At the ML-r2SCAN meta-GGA level, Ta6Mo3Zn in P21/m, No. 11 shows a predicted band-gap energy (incl. SOC) of 0.00 eV. According to ML-r2SCAN meta-GGA, Cs2Pt(OH)6 in R-3, No. 148 has a predicted band-gap energy (incl. SOC) of 2.90 eV.